Surrogate-model predictions

Q: What does ML-estimated r²SCAN+rVV10 give for ScB2(11-20) grown on Co2Si(001)?
A: The interfacial work of separation is 3.8 J/m2.

Task: estimate the ML-estimated r²SCAN+rVV10 result for Pd(100) grown on InAs(100) (remark: this method failed a lab check: work of separation).
Answer: interfacial work of separation 3.3 J/m2

Q: What does ML-estimated r²SCAN+rVV10 give for BaZnF4(010) grown on NiFe2O4(100) [spinel (110)]?
A: The interfacial work of separation is 0.9 J/m2.

Task: estimate the ML-estimated r²SCAN+rVV10 result for PbS(100) grown on cubic ZrO2(111).
Answer: interfacial work of separation 0.6 J/m2